{"compound": "amorphous Si0.53K0.31P0.09B0.07O1.54", "method": "ML-r²SCAN", "remark": "a learned potential made the glass", "static dielectric constant": 5.40}
{"compound": "MgY2DyLiSi6", "space_group": "#65", "method": "ML-GGA-PBEsol", "resistivity at 300 K [μΩ cm]": 32.0}